Machine-learning estimates, not calculations

We ran ML-estimated DFT-HSE06 on a pair made of a Mo dopant on an In site and an As dopant on an In site in zinc-blende indium(III) phosphide in F-43m and found that its complex binding energy (neutral defects, energy released on pairing) is 0.33 eV. We ran ML-estimated DFT-HSE06 on a pair made of a S dopant on an O site and a F dopant on an O site in low quartz (silicon dioxide) and found that its complex binding energy (neutral defects, energy released on pairing) is 0.53 eV. We ran estimated DFT-HSE06 on a pair made of a Hf-site vacancy and a P dopant on a Hf site in ferroelectric orthorhombic hafnium dioxide and found that its complex binding energy ((P_Hf-V_Hf)[-5] from P_Hf[-1] + V_Hf[-4], energy released on pairing) is 0.22 eV. When Si on As's site next to W on Ga's site in zinc-blende GaAs in F-43m is calculated with ML-DFT-HSE06, the complex binding energy ((Si_As-W_Ga)[+1] from Si_As[-1] + W_Ga[+2], energy released on pairing) is 0.88 eV. We ran surrogate DFT-HSE06 on a pair made of a Cl dopant on a N site and a C dopant on a B site in hexagonal boron nitride and found that its complex binding energy ((C_B-Cl_N)[+3] from C_B[+1] + Cl_N[+2], energy released on pairing) is -2.03 eV. We ran ML-DFT-HSE06 on Ag on Zr's site next to Ca on Zr's site in monoclinic ZrO2 in P21/c and found that its complex binding energy (Fermi level at the conduction band minimum, energy released on pairing) is -0.86 eV. We ran estimated DFT-HSE06 on a pair made of a Si dopant on a W site and a Mo dopant on a W site in 2H-tungsten disulphide and found that its complex binding energy ((Mo_W-Si_W)[0] from Mo_W[0] + Si_W[0], energy released on pairing) is -0.18 eV. When a pair made of a Hf dopant on a W site and a B dopant on a W site in 2H-tungsten diselenide in P6_3/mmc is calculated with ML-DFT-HSE06, the complex binding energy ((B_W-Hf_W)[0] from B_W[0] + Hf_W[0], energy released on pairing) is 0.73 eV. We ran ML-estimated DFT-HSE06 on a pair made of a Sb dopant on a Si site and an As dopant on a C site in 4H-silicon carbide and found that its complex binding energy (Fermi level at the conduction band minimum, energy released on pairing) is -0.18 eV. We ran surrogate DFT-HSE06 on a pair made of a native N interstitial and a Ga-site vacancy in wurtzite gallium(III) nitride and found that its complex binding energy ((V_Ga-N_i)[-2] from V_Ga[-2] + N_i[0], energy released on pairing) is 3.19 eV. We ran ML-estimated DFT-HSE06 on a pair made of interstitial Ni and interstitial K in α-germanium and found that its complex binding energy (Fermi level at the valence band maximum, energy released on pairing) is 0.08 eV. When a pair made of interstitial Cu and a Ti dopant on a La site in hexagonal lanthanum(III) oxide is calculated with surrogate DFT-HSE06, the complex binding energy (neutral defects, energy released on pairing) is 1.2 eV. When Fe on Al's site next to Y on Al's site in α-Al2O3 in R-3c is calculated with estimated DFT-HSE06, the complex binding energy ((Fe_Al-Y_Al)[+1] from Fe_Al[+1] + Y_Al[0], energy released on pairing) is 0.34 eV. When a pair made of a Mo dopant on a Ga site and an In dopant on a Ga site in beta-gallia in C2/m is calculated with ML-predicted DFT-HSE06, the complex binding energy ((In_Ga-Mo_Ga)[+3] from In_Ga[0] + Mo_Ga[+3], energy released on pairing) is -0.08 eV. When a pair made of a native O interstitial and a Ba dopant on a Zr site in monoclinic ordered Hf0.5Zr0.5O2 in Pc (an ordered alloy) is calculated with ML-estimated DFT-HSE06, the complex binding energy ((Ba_Zr-O_i)[0] from Ba_Zr[0] + O_i[0], energy released on pairing) is 1.39 eV. When a pair made of interstitial C and an Ag dopant on an Y site in cubic yttrium(III) oxide is calculated with ML-DFT-HSE06, the complex binding energy (Fermi level in the middle of the gap, energy released on pairing) is 2.56 eV. We ran ML-predicted DFT-HSE06 on a pair made of interstitial H and a Ga dopant on a Ge site in zinc-blende Si0.5Ge0.5 (an ordered alloy) and found that its complex binding energy ((Ga_Ge-H_i)[-2] from Ga_Ge[-1] + H_i[-1], energy released on pairing) is -0.33 eV. We ran ML-predicted DFT-HSE06 on As on N's site next to C on Al's site in wurtzite AlN in P63mc and found that its complex binding energy ((As_N-C_Al)[+3] from As_N[+2] + C_Al[+1], energy released on pairing) is 1.67 eV. When Sc on La's site next to interstitial Na in rhombohedral LaAlO3 in R-3c is calculated with surrogate DFT-HSE06, the complex binding energy ((Sc_La-Na_i)[+2] from Sc_La[+1] + Na_i[+1], energy released on pairing) is 0.27 eV. We ran estimated DFT-HSE06 on a pair made of Ru on a lattice site and O on a lattice site in cubic carbon in Fd-3m and found that its complex binding energy ((O_C-Ru_C)[+2] from O_C[0] + Ru_C[+2], energy released on pairing) is 3.49 eV. When a pair made of interstitial H and a S dopant on an O site in bixbyite indium sesquioxide in Ia-3 is calculated with ML-DFT-HSE06, the complex binding energy ((S_O-H_i)[+5] from S_O[+4] + H_i[+1], energy released on pairing) is -1 eV. When a pair made of interstitial Cl and Pd on a lattice site in diamond cubic silicon in Fd-3m is calculated with ML-predicted DFT-HSE06, the complex binding energy (neutral defects, energy released on pairing) is 1.47 eV. When a pair made of a Zn dopant on a Cd site and a Ti dopant on a Cd site in zinc-blende cadmium telluride in F-43m is calculated with ML-predicted DFT-HSE06, the complex binding energy ((Ti_Cd-Zn_Cd)[0] from Ti_Cd[0] + Zn_Cd[0], energy released on pairing) is 0.04 eV. When a pair made of a Ge dopant on a Si site and a Ca dopant on a Si site in β-silicon nitride in P6_3/m is calculated with ML-predicted DFT-HSE06, the complex binding energy ((Ca_Si-Ge_Si)[0] from Ca_Si[0] + Ge_Si[0], energy released on pairing) is 0.23 eV.